the (111) Mo₃Li₄K₄Se₇ surface (Fm3̄m) (from the bulk band edges) was studied in ML-r²SCAN, where its ionization potential equals 3.06 eV.
the (111̄) ErLuO₄ surface (Cm) (from the bulk band edges) was studied in ML-HSE06 (remark: 4f levels left out), where its ionization potential equals 6.76 eV.